Surrogate-model predictions

Calculations on Sc on Ga's site next to a vacancy of As in zinc-blende GaAs (space group F-43m) with estimated HSE06 yield a binding energy (positive if they attract) (Sc_Ga(0) + v_As(-1) → Sc_Ga–v_As(-1)) of 0.63 eV.
Calculations on a copper interstitial defect complexed with a manganese interstitial defect in hexagonal GaN with surrogate HSE06 yield a binding energy (positive if they attract) (Cu_i(+1) + Mn_i(0) + e⁻ → Cu_i–Mn_i(0)) of 0.89 eV.
Calculations on substitutional carbon on the oxygen site complexed with substitutional tin on the magnesium site in MgO (space group Fm-3m, #225) with ML-predicted HSE06 yield a binding energy (positive if they attract) (C_O(-1) + Sn_Mg(+2) → C_O–Sn_Mg(+1)) of 2.51 eV.
Calculations on Ca on C's site next to F on C's site in 4H-SiC (space group P63mc) with estimated HSE06 yield a binding energy (positive if they attract) (between neutral defects) of 3.85 eV.
With surrogate HSE06, we obtain for substitutional calcium on the aluminum site complexed with substitutional nitrogen on the oxygen site in theta-Al2O3 a binding energy (positive if they attract) (Ca_Al(-1) + N_O(-1) → Ca_Al–N_O(-2)) of -1.08 eV.
With ML-predicted HSE06, we obtain for a chlorine interstitial defect complexed with an oxygen interstitial defect in zinc-blende BAs a binding energy (positive if they attract) (Cl_i(+1) + O_i(0) → Cl_i–O_i(+1)) of 0.83 eV.
Calculations on Be on Sn's site next to Sr on Sn's site in alpha-SnO (space group P4/nmm) with surrogate HSE06 yield a binding energy (positive if they attract) (Be_Sn(-2) + Sr_Sn(0) → Be_Sn–Sr_Sn(-2)) of 0.33 eV.
With ML-estimated HSE06, we obtain for substitutional tantalum on the indium site complexed with substitutional tantalum on the zinc site in InGaZnO4 (space group P2/m, #10) (ordered alloy phase) a binding energy (positive if they attract) (Fermi level at the valence band's top) of -1.29 eV.
With ML-estimated HSE06, we obtain for Cd on Hf's site next to a vacancy of Zr in HfZrO4 (space group Pc) (an ordered alloy) a binding energy (positive if they attract) (Cd_Hf(-2) + v_Zr(-1) → Cd_Hf–v_Zr(-3)) of 0.22 eV.
With ML-estimated HSE06, we obtain for substitutional nitrogen on the oxygen site complexed with a sodium interstitial defect in β-Ga2O3 (space group C2/m, #12) a binding energy (positive if they attract) (N_O(+1) + Na_i(+1) → N_O–Na_i(+2)) of -0.25 eV.
With surrogate HSE06, we obtain for silicon at a substitutional site complexed with yttrium at a substitutional site in diamond (C) a binding energy (positive if they attract) (Si_C(0) + Y_C(-1) → Si_C–Y_C(-1)) of -1.75 eV.
With ML-predicted HSE06, we obtain for substitutional aluminum on the hafnium site complexed with substitutional sulfur on the oxygen site in o-HfO2 (space group Pca2_1, #29) a binding energy (positive if they attract) (Al_Hf(-1) + S_O(0) → Al_Hf–S_O(-1)) of 1.08 eV.
Calculations on substitutional titanium on the aluminum site complexed with a manganese interstitial defect in 2H-AlN with ML-predicted HSE06 yield a binding energy (positive if they attract) (Ti_Al(-1) + Mn_i(0) → Ti_Al–Mn_i(-1)) of 1.01 eV.
With estimated HSE06, we obtain for substitutional indium on the boron site complexed with substitutional molybdenum on the boron site in hexagonal BN a binding energy (positive if they attract) (In_B(0) + Mo_B(+2) → In_B–Mo_B(+2)) of 0.55 eV.
Calculations on vanadium at a substitutional site complexed with an oxygen interstitial defect in diamond cubic Si (space group Fd-3m, #227) with ML-HSE06 yield a binding energy (positive if they attract) (vanadium_Si(-1) + O_i(0) → vanadium_Si–O_i(-1)) of 0.38 eV.
With estimated HSE06, we obtain for substitutional lithium on the zinc site complexed with an oxygen self-interstitial in wurtzite ZnO (space group P6_3mc, #186) a binding energy (positive if they attract) (Li_Zn(-1) + O_i(+1) → Li_Zn–O_i(0)) of 1.28 eV.